Task: estimate the ML-DFT-r2SCAN result for trigonal titanium zinc selenide (Ti₂Zn₄Se₃) [#156].
Answer: interband ε2 (1.5 eV) 14.3